Surrogate-model predictions

* cubic GaP (111)A/orthorhombic Y3TaO7 (110) interface: surrogate r2SCAN+rVV10 work of separation per unit area 1.51 J/m^2
* Pm-3m ScPd3(110) on P63/mmc Re(10-11): surrogate r2SCAN+rVV10 work of separation per unit area 4.19 J/m^2
* P21/m Ta2Se3(10-1) on I4/mmm SrO2(001): surrogate r2SCAN+rVV10 (remark: this method failed a lab check: work of separation) work of separation per unit area 0.35 J/m^2
* NaCl-type HoS (100)/hexagonal Zr5Al3C (10-10) interface: surrogate r2SCAN+rVV10 work of separation per unit area 1.62 J/m^2
* I4/mmm HfH2(101) on P63/mmc TaS2(0001): surrogate r2SCAN+rVV10 work of separation per unit area 2.42 J/m^2
* P21/m ZrTe3(10-1) on Pm-3m ThTe(110): surrogate r2SCAN+rVV10 work of separation per unit area 1.65 J/m^2
* Fm-3m Ni(110) on R-3 CaPtF6(11-20): surrogate r2SCAN+rVV10 (remark: this method failed a lab check: work of separation) work of separation per unit area 1.71 J/m^2
* Pm-3m YAg(111) on P63/mmc TiSe(10-10): surrogate r2SCAN+rVV10 work of separation per unit area 1.55 J/m^2
* cubic YB12 (111)/cubic YMg (100) interface: surrogate r2SCAN+rVV10 work of separation per unit area 4.32 J/m^2
* γ′-Cu3Al (001)/trigonal CaZn2P2 (10-11) interface: surrogate r2SCAN+rVV10 (remark: this method failed a lab check: work of separation) work of separation per unit area 1.32 J/m^2
* cubic NbO (100)/hexagonal Sc2O2S (0001) interface: surrogate r2SCAN+rVV10 (remark: this method failed a lab check: work of separation) work of separation per unit area 2.33 J/m^2
* bcc Cs (111)/trigonal Sc2C (10-10) interface: surrogate r2SCAN+rVV10 work of separation per unit area 0.5 J/m^2